# Machine-learning estimates for possibly hypothetical materials (not first-principles results)

With ML-r2SCAN+rVV10, we obtain for C7H5InN3S2 (P21/c) an energy of the next conduction band above the lowest one of 0.0 eV. Calculations on C₁₂H₁₁N₃ (P2₁, #4) with ML-r2SCAN+rVV10 yield an energy of the next conduction band above the lowest one of 0.0 eV. Calculations on Cu2NbO2(AsO4) (C2/m) with ML-DFT-r2SCAN yield an energy of the next conduction band above the lowest one of 0.2 eV. With ML-r2SCAN+rVV10, we obtain for C₁₂F₁₀N₂ (C222₁, #20) an energy of the next conduction band above the lowest one of 0.1 eV. With ML-DFT-r2SCAN, we obtain for SrCaSnO5 (P-1) an energy of the next conduction band above the lowest one of 1.0 eV. Calculations on Mg2CoTa2O8 (Amm2) with ML-DFT-r2SCAN yield an energy of the next conduction band above the lowest one of 0.3 eV. Calculations on BaHo₂Te₄ (P2₁/c, #14) with ML-r2SCAN+rVV10 yield an energy of the next conduction band above the lowest one of 0.1 eV. Calculations on B₂Bi₂CuO₇ (Pba2, #32) with ML-DFT-r2SCAN yield an energy of the next conduction band above the lowest one of 0.0 eV. With ML-r2SCAN+rVV10, we obtain for Rb₃Sc₃Se₈Zr (R3̄m, #166) an energy of the next conduction band above the lowest one of 0.1 eV. Calculations on F₄LiTl (I4/mcm, #140) with ML-DFT-r2SCAN yield an energy of the next conduction band above the lowest one of 1.7 eV. With ML-r2SCAN+rVV10, we obtain for TlPbBr3 (R3c) an energy of the next conduction band above the lowest one of 0.0 eV. With ML-DFT-r2SCAN, we obtain for F₂O₅S₂ (P4̄2₁c, #114) an energy of the next conduction band above the lowest one of 0.9 eV. Calculations on ordered Hf₀.₁₂₅Zr₀.₇₅Ti₀.₁₂₅O₂ (Pmc2₁, #26) with ML-DFT-r2SCAN yield an energy of the next conduction band above the lowest one of 0.0 eV. With ML-r2SCAN+rVV10, we obtain for C₉H₉IO₃ (P2₁, #4) an energy of the next conduction band above the lowest one of 0.0 eV. With ML-r2SCAN+rVV10, we obtain for Cs3K5Rb2As5H5 (P21/c) an energy of the next conduction band above the lowest one of 0.2 eV. Calculations on F₆H₂PbPt (P1, #1) with ML-DFT-r2SCAN yield an energy of the next conduction band above the lowest one of 0.8 eV. Calculations on Rb5Ba2Tm5Zn3Te6Se9 (P21) with ML-r2SCAN+rVV10 yield an energy of the next conduction band above the lowest one of 0.1 eV. Calculations on ordered Ba₁.₅Ca₀.₅GeO₄ (P3̄m1, #164) with ML-DFT-r2SCAN yield an energy of the next conduction band above the lowest one of 0.7 eV. With ML-DFT-r2SCAN, we obtain for Cr₃Li₄Na₈O₁₅ (P3̄, #147) an energy of the next conduction band above the lowest one of 0.0 eV. With ML-DFT-r2SCAN, we obtain for CaBiO2Br (Cmcm) an energy of the next conduction band above the lowest one of 0.5 eV. With ML-DFT-r2SCAN, we obtain for F₈HfK₂Sr (Pmmm, #47) an energy of the next conduction band above the lowest one of 0.1 eV. With ML-r2SCAN+rVV10, we obtain for Ba(SrH3)2SrH2 (C2221) an energy of the next conduction band above the lowest one of 0.4 eV. With ML-r2SCAN+rVV10, we obtain for AgMgS₂ScSe (Cmcm, #63) an energy of the next conduction band above the lowest one of 0.1 eV. With ML-DFT-r2SCAN, we obtain for BeCa₂MgNa₄P₄ (P1, #1) an energy of the next conduction band above the lowest one of 0.4 eV. Calculations on C7H16CuN3O4 (P-1) with ML-r2SCAN+rVV10 yield an energy of the next conduction band above the lowest one of 0.7 eV. Calculations on Ba₂BrH₃ (P3̄m1, #164) with ML-DFT-r2SCAN yield an energy of the next conduction band above the lowest one of 0.7 eV. Calculations on C9H10NO9Sm (P-1) with ML-r2SCAN+rVV10 yield an energy of the next conduction band above the lowest one of 0.1 eV. Calculations on Fr4BrCl3 (Pm-3m) with ML-r2SCAN+rVV10 yield an energy of the next conduction band above the lowest one of 0.8 eV. With ML-r2SCAN+rVV10, we obtain for Cl₂Ge₁₁H₁₀O₂ (Cc, #9) an energy of the next conduction band above the lowest one of 0.0 eV. Calculations on KAgMgS2 (Cmme) with ML-r2SCAN+rVV10 yield an energy of the next conduction band above the lowest one of 0.4 eV. With ML-r2SCAN+rVV10, we obtain for B₈H₁₀K₄O₁₃ (C2, #5) an energy of the next conduction band above the lowest one of 0.3 eV. Calculations on HKN₄OZr (P2₁/c, #14) with ML-r2SCAN+rVV10 yield an energy of the next conduction band above the lowest one of 0.0 eV.